Estimates, from a fitted model

# ML-estimated band-gap energy [electronvolts]; ML-estimated formation enthalpy per atom [eV/atom]; ML-estimated Debye temperature [kelvin]; ML-estimated compression modulus [GPa]
K2BiP0.85V0.15WO8 = 2.90 -2.21 276 43.0
Ba0.9Zn0.1Se = 3.06 -2.19 199 41.7
CsDyZnS2.85Li0.15 = 3.14 -1.76 224 34.1
Cd4InB3O10 = 3.34 -2.00 366 118
Ba4Si3Cl2O9 = 6.07 -3.27 323 63
La4Mn(SbS5)2 = 1.55 -1.67 254 57
Tb4GaBiS9 = 2.03 -1.74 269 69
Zn3S0.8O0.2N0.88 = 1.73 -0.46 374 104
Sr2HN = 1.88 -0.74 324 48.5
ZnMo0.66W0.34O4 (P2/c) = 3.15 -2.01 378 154
Li0.01Na1.99MnGe2O6 = 3.38 -2.06 383 70
Mg2Si0.97Ge0.03O4 = 8.15 -3.19 769 138
AlSnBS4 = 2.54 -0.79 292 31.7
RbHgSe3Bi = 1.36 -0.60 132 21.8
K2TaCuS4 = 2.93 -1.20 187 20.0
Li2Sn2PdO5 = 2.32 -1.81 419 118